Surrogate-model predictions for known or invented materials.

[ML-r2SCAN meta-GGA] Os₄Ni₈Tc₄CN₂ [R3m], neutral v_Os center, Os-rich: energy of formation = 1.29 eV
[ML-r2SCAN with HSE06 band edges] Sr2NbN3 [C2/c], Co on Nb's site, in the growth that favours it most (remark: further charges may be stable): E_form (EF at midgap) = 1.83 eV
[ML-r2SCAN+rVV10] film of Zr(0001) on MoSi-terminated A15-structured Mo₃Si(001) (remark: this method failed a lab check): ideal work of separation (W_sep) = 4.24 J m-2
[ML-r2SCAN+rVV10] BaKAs [P2/c], at 300 K: kL (no isotope scattering) = 0.86 W/m-K